Output of a DFT surrogate for real and hypothetical materials:

| compound | functional | VBO (film relative to the substrate) [eV] |
|---|---|---|
| tetragonal CaHI(001) on a trigonal CaMg$_2$N$_2$(0001) substrate | ML-r2SCAN+rVV10 with HSE06 band edges | -3.07 |